Q: What does ML-DFT-r2SCAN give for Ca5Al2In2Cu15 (F-43m)?
A: The interband contribution to ε2 at 0.5 eV is 121.